Estimated by a model fitted to DFT

formula  functional  remark  work of separation [J/m²]
LaInO3(010) with a NiAl(110) overlayer  ML-predicted r2SCAN+rVV10  this method failed a lab check: a work of adhesion's change between two substrates  2.4
TaB2(0001) on CoPt(100)  ML-predicted r2SCAN+rVV10  -  5.85